* Ca5Si3 on diamond(111): ML-r2SCAN with HSE06 band edges (remark: this method failed a lab check) n-type barrier height 4.0 eV
* Y2CuTe in Cmcm, neutral Te vacancy, Te-rich: ML-r²SCAN E_form 4.1 eV
* CrFe(SiO3)(SeO3) in R3, (11-20) surface: ML-r2SCAN+U+rVV10 surface energy σ 1.2 J/m²
* Nb(110)/B-ended Mo2B(001) (CuAl2 type) interface: ML-r2SCAN+rVV10 (remark: this method failed a lab check) separation work 5.2 J/m²
* melt-quenched amorphous Nb0.81Ba0.19O2.21: ML-r²SCAN (remark: a learned potential made the glass) static dielectric constant 21
* MgBe2N2(0001) (P-3m1) with a CoSi(110) (P2_13) overlayer: ML-r2SCAN+rVV10 with HSE06 band edges (remark: this method failed a lab check) n-type barrier height 3.6 eV
* dimagnesium germanide (Mg2Ge) in Fm-3m, No. 225, Ge-site Ga: ML-HSE06 (remark: further charges may be stable) (0/-) defect level above the top of the valence band 0.0 eV
* F6 Ir1 Mn1 Rb1 in Pnma, No. 62: ML-r²SCAN compression modulus 44 GPa
* ordered SiTe1.25Se0.75 in P2_1/c, No. 14, (1 0 -2) surface: ML-r2SCAN+rVV10 ionization potential 5.5 eV
* Al0.125Ga0.875Sb–Zn0.3125Cd0.6875S heterointerface, strained to In0.375Al0.625As (001): ML-HSE06 + spin-orbit coupling (remark: this method failed a lab check) hole barrier from the first layer into the second layer 2.2 eV
* Ni2AsTe2 (2L): ML-r2SCAN+rVV10 (remark: this method failed a lab check) work of adhesion (Wad) 0.38 J/m²
* melt-quenched amorphous B0.09Te0.91: ML-r²SCAN (remark: a learned potential made the glass) static dielectric constant 33